compound & symmetry & functional & ħω_p [eV] \\
\hline
Zn5Si2 & Cmcm & ML-DFT-r2SCAN & 7.09 \\
La9Zn13Ni2Sn3 & P-6m2 & ML-DFT-r2SCAN & 2.18 \\
Y2Sc2Au2N & Cmcm & ML-DFT-r2SCAN & 2.45 \\
SbAs2Se2 & R-3m & ML-DFT-r2SCAN & 3.64 \\
Y2NbGa8 & P4/mmm & ML-DFT-r2SCAN & 4.68 \\
MnRhY2As2 & P-4m2 & ML-DFT-r2SCAN & 2.01 \\
Ta2Ni3Ge & P6_3/mmc & ML-DFT-r2SCAN & 2.99 \\
Mg2PtGe2 & P4/mbm & ML-DFT-r2SCAN & 4.40 \\
NiCr2WO8 & Cmmm & ML-r2SCAN+U & 1.00 \\
Mg6Rh5Bi & Cmmm & ML-DFT-r2SCAN & 4.06 \\
Na5TeO5 & C2/m & ML-DFT-r2SCAN & 1.59 \\
Y4ZnFe4Si8Au3 & Cm & ML-DFT-r2SCAN & 2.06 \\
BaNbSi4Ir3Au & P-3m1 & ML-DFT-r2SCAN & 4.00 \\
V2W3Nb4 & P-3m1 & ML-DFT-r2SCAN & 6.16 \\
Sc4RhPt3 & Pmmm & ML-DFT-r2SCAN & 6.40 \\
ZrIrB2 & Pnma & ML-DFT-r2SCAN & 2.75 \\
Ca8In2Al & Immm & ML-DFT-r2SCAN & 1.82 \\
Sc3Tl3Ga3Ge2Pd14 & R-3 & ML-DFT-r2SCAN & 3.19 \\
Li5Sb & P-62m & ML-DFT-r2SCAN & 3.00 \\
Ba2Hf10ZnIn2Ga2 & C2/m & ML-DFT-r2SCAN & 2.07 \\
IrAlGe & P4mm & ML-DFT-r2SCAN & 4.78 \\
Pt6AuZn5 & Immm & ML-DFT-r2SCAN & 6.42 \\
Ca2LaZn2Ag10 & P-1 & ML-DFT-r2SCAN & 4.01 \\
YAl11Si & C2/m & ML-DFT-r2SCAN & 6.89 \\
La3Au2Al7 & R-3m & ML-DFT-r2SCAN & 3.65 \\
Sr3Ce2UAs6 & C2/m & ML-r2SCAN+rVV10 & 0.62 \\
RhAu5In2 & Pbam & ML-DFT-r2SCAN & 4.58 \\
Sr2Pt2Au & C2/c & ML-DFT-r2SCAN & 3.06 \\
HfFeIr4Zn2 & P4/mmm & ML-DFT-r2SCAN & 3.61 \\
Hf5Co12SnPt & I4/mmm & ML-DFT-r2SCAN & 2.30 \\
YLuMnIr & Pmma & ML-DFT-r2SCAN & 2.41 \\
La6Y3Co10Sn10 & Pmma & ML-DFT-r2SCAN & 1.47 \\